Surrogate-model predictions

We ran ML-predicted HSE on a pair made of Cu on the La site and Li on the La site (Cu_La–Li_La) in hexagonal La2O3 (P-3m1) (remark: shallow levels aren't counted) and found that its (3−/4−) defect level above the top of the valence band is 2.2 eV.
We ran ML-HSE on a pair made of Mo on the Si site and a Si vacancy (Mo_Si–V_Si) in HfSiO4 (I4_1/amd) (remark: shallow levels aren't counted) and found that its (2+/+) defect level above the top of the valence band is 1.4 eV.
We ran ML-HSE on a pair made of Al on the Hf site and Re on the Hf site (Al_Hf–Re_Hf) in monoclinic HfO2 (P2_1/c) (remark: shallow levels aren't counted) and found that its (2+/+) defect level above the top of the valence band is 2.23 eV.
When a pair made of Ba on the C site and a C vacancy (Ba_C–V_C) in 3C-SiC is calculated with surrogate HSE (remark: shallow levels aren't counted), the (0/−) defect level above the top of the valence band is 1.99 eV.
We ran ML-predicted HSE on a pair made of Te on a lattice site and Li in an interstitial position (Te_Si–Li_i) in diamond cubic Si (remark: shallow levels aren't counted) and found that its (2+/+) defect level above the top of the valence band is 0.34 eV.
We ran ML-estimated HSE on a pair made of Si on the Zr site and Ni in an interstitial position (Si_Zr–Ni_i) in monoclinic ZrO2 (remark: shallow levels aren't counted) and found that its (+/0) defect level above the top of the valence band is 3.14 eV.
We ran surrogate HSE on a pair made of C on the As site and Ti on the B site (C_As–Ti_B) in cubic BAs (remark: shallow levels aren't counted) and found that its (0/−) defect level above the top of the valence band is 1.5 eV.
We ran surrogate HSE on a pair made of B on the W site and Mo on the W site (B_W–Mo_W) in 2H-WS2 (P6_3/mmc) (remark: shallow levels aren't counted) and found that its (2−/3−) defect level above the top of the valence band is 1.26 eV.
We ran surrogate HSE on a pair made of Be on the Hf site and Ga on the Hf site (Be_Hf–Ga_Hf) in HfZrO4 (Pc) (an ordered alloy) (remark: shallow levels aren't counted) and found that its (+/0) defect level above the top of the valence band is 0.89 eV.
When a pair made of Fe on the Be site and Fe on the Be site (Fe_Be–Fe_Be) in wurtzite BeO (P6_3mc) is calculated with ML-predicted HSE (remark: shallow levels aren't counted), the (−/2−) defect level above the top of the valence band is 7.83 eV.
We ran estimated HSE on a pair made of La on the Ga site and a Ga vacancy (La_Ga–V_Ga) in monoclinic Ga2O3 (remark: shallow levels aren't counted) and found that its (2−/3−) defect level above the top of the valence band is 2.28 eV.
We ran ML-estimated HSE on Hf on Si's site next to a vacancy of N in β-Si3N4 (P63/m) (remark: shallow levels aren't counted) and found that its (+/0) defect level above the top of the valence band is 2.33 eV.